Within ML-HSE06+SOC, the Ge<sub>0.6875</sub>Si<sub>0.3125</sub>/Si<sub>0.78125</sub>Ge<sub>0.1875</sub>Sn<sub>0.03125</sub> interface, coherently strained to (001)-oriented Si<sub>0.03125</sub>Ge<sub>0.96875</sub> (remark: this method failed a lab check) is found to have a CBO (Si<sub>0.78125</sub>Ge<sub>0.1875</sub>Sn<sub>0.03125</sub> relative to Si<sub>0.3125</sub>Ge<sub>0.6875</sub>) of -0.41 eV.
amorphous Fe57B16Ta27 was studied in ML-r2SCAN (remark: a learned potential made the glass), where its formation energy per atom (E<sub>form</sub>) equals 0.03 eV/atom.
amorphous Hf60Nb40 oxide was studied in ML-r2SCAN with HSE06's shift (remark: a learned potential made the glass; this method failed a lab check), where its estimated Tauc gap energy E<sub>T</sub> equals 4.32 eV.
The (011) surface of Ni2CrTeO6 (I212121) was studied in ML-r2SCAN+U, where its γ<sub>surf</sub> equals 1.14 J/m2.
Within ML-r2SCAN, a pair of N_Mg and Mg_N antisite defects in trigonal MgScNH<sub>2</sub> (P3m1, #156) (charge: 0) is found to have a formation energy of a close antisite pair of 8.18 eV.
Within ML-r2SCAN+rVV10, the Mo<sub>2</sub>B (101)–Ni (001) interface (remark: this method failed a lab check) is found to have a work of separation of 4.93 J/m2.
amorphous Co50Fe17Si23Nb10 was studied in ML-r2SCAN (remark: a learned potential made the glass; the modulus is about 15% above a fully relaxed glass's), where its tensile modulus equals 176 GPa.
the NaCl (001)–Rh (001) interface was studied in ML-r2SCAN+rVV10 with HSE06 band edges, where its Schottky barrier Φ<sub>n</sub> equals 2.67 eV.
monoclinic SrPb<sub>2</sub>Br<sub>6</sub>·5H<sub>2</sub>O (C2/c, #15) was studied in ML-r2SCAN and r2SCAN+rVV10, where its static relative permittivity equals 13.4.
Within ML-r2SCAN, triclinic Sr<sub>7</sub>MgZn<sub>7</sub>Bi<sub>7</sub>H<sub>9</sub> (P-1, #2) is found to have an ε<sub>elec</sub> from r2SCAN of 10.8.
Within ML-r2SCAN+rVV10, amorphous Hf58Al36Si6 oxynitride with 13% N (remark: a learned potential made the glass) is found to have a formation energy per atom (E<sub>form</sub>) of -3.22 eV/atom.
the monoclinic HfZr<sub>2</sub>N<sub>4</sub> (101) surface (C2/m, #12) was studied in ML-r2SCAN, where its γ<sub>surf</sub> equals 1.44 J/m2.
Within ML-r2SCAN, the (110) surface of Ag23O12 (P-1) is found to have a r2SCAN-calculated adsorption energy E<sub>ads</sub> for NH<sub>3</sub> of -1.04 eV.
a-Al<sub>2</sub>O<sub>3</sub> with a crystalline HfVN<sub>2</sub> metal gate, with 7 O/nm² at the interface was studied in ML-r2SCAN (remark: a learned potential made the glass), where its unrelaxed W<sub>sep</sub> equals 3.63 J/m2.
4H-SiC (0001) covered by Hf<sub>3</sub>Rh<sub>5</sub> was studied in ML-r2SCAN with HSE06 band edges (remark: this method failed a lab check), where its Schottky barrier Φ<sub>n</sub> equals 1.40 eV.
Bi on InAlAs2(110) was studied in ML-r2SCAN, where its specific interfacial energy equals 0.57 J/m2.
Within ML-r2SCAN+U and HSE06, orthorhombic Be<sub>2</sub>Mn<sub>2</sub>SnO<sub>8</sub> (Cmm2, #35) is found to have a static relative permittivity of 13.1.
β-Al1.25Ga0.75O3/β-Al0.5Ga1.5O3 on β-Ga2O3(−201) was studied in an ML model of a dielectric-dependent hybrid+SOC (remark: this method failed a lab check), where its CBO (β-Al<sub>0.5</sub>Ga<sub>1.5</sub>O<sub>3</sub> relative to β-Al<sub>1.25</sub>Ga<sub>0.75</sub>O<sub>3</sub>) equals -0.70 eV.
the trigonal CaInGaF<sub>6</sub> (2-1-12) surface (P312, #149) (from the bulk band edges) was studied in ML-r2SCAN, where its ionization potential (IP) equals 6.34 eV.
Within ML-r2SCAN+rVV10 with HSE06 band edges, a tetragonal SrWO<sub>4</sub> (001)/rhombohedral KPrS<sub>2</sub> (10-14) junction, lattice match 2 (remark: 4f levels left out) is found to have a VBO (SrWO<sub>4</sub> relative to KPrS<sub>2</sub>) of -2.69 eV.
amorphous Sn29Te27Sc23Al21 oxide was studied in ML-r2SCAN+rVV10 (remark: a learned potential made the glass), where its tensile modulus equals 99 GPa.
the a-Ba<sub>0.8</sub>Ta<sub>0.2</sub>O<sub>1.11</sub>N<sub>0.12</sub>/Ge interface was studied in ML-r2SCAN with hybrid band edges (remark: a learned potential made the glass; this method failed a lab check), where its conduction band offset (CBO, barrier for electrons) equals 1.89 eV.
U2TeS6 (P21/c) was studied in ML-r2SCAN+rVV10 (remark: without LO-TO splitting), where its maximum zone-center phonon frequency (no LO-TO splitting) equals 385 cm-1.
Cd (10-10)/ZrS<sub>3</sub> monolayer was studied in ML-r2SCAN+rVV10, where its unrelaxed work of adhesion equals 0.40 J/m2.